At the ML-r2SCAN level, Ca7 Dy4 F28 Mg1 (space group C2/c) shows a static dielectric constant ε0 of 9.4. According to ML-r2SCAN+rVV10 with HSE06 band edges, monolayer BiOCl on Tl(0001) (remark: this method failed a lab check) has a barrier height ΦBn of -0.42 eV. According to ML-r2SCAN, As1 Bi1 Ce3 O12 P3 (space group P-1) has a mh of 40 m₀. At the ML-HSEsol level, Cr1 Mn3 Se6 (space group R3) shows an estimated electronic band gap of 0.00 eV. According to ML-r2SCAN, a stack with a mixed oxide of boron (50%) and lanthanum (50%) between amorphous SiO2 and amorphous HfO2 (remark: a learned potential made the glass; this method failed a lab check; the HfO2 is largely crystalline) has a Vth change of -0.466 V. At the ML-PBEsol level, the (01-15) facet of B1 Se1 Si1 Y2 (space group R3m) shows a specific surface energy of 1.10 J/m^2. According to ML-r2SCAN, Au3Zn on amorphous Al2O3 (remark: a learned potential made the glass) has a W_sep (unrelaxed) of 0.81 J/m^2. At the ML-HSE06 level, a Ca_Se center in Ca1 Ga4 Se8 Sr1 (space group C2) (remark: further charges may be stable) shows an E(0/+) - E_VBM of 1.98 eV. According to ML-r2SCAN with HSE06's shift, amorphous Ge14Sb2S41Nb43 (remark: a learned potential made the glass; this method failed a lab check) has an estimated Eg (Tauc) of 2.25 eV. According to an ML model of the study of a defect (r2SCAN+rVV10, against HSE06's band edges, with one trapped carrier's self-interaction removed), Co on Sn's site in V4Sn2P2Pb5O24 (space group Pc) (remark: further charges may be stable) has a formation energy of the defect with the Fermi level at mid-gap, under growth conditions that favour it of 0.55 eV. At the ML-r2SCAN+rVV10 with HSE06 band edges level, a TiAl3-type NbGa3(112)/cubic ZnSe2(100) stack (remark: this method failed a lab check) shows a barrier height ΦBn of 1.23 eV. At the ML-HSE06 level, F6 Rb1 Sc1 Tl2 (space group P21/c) shows an ε∞ of 2.63.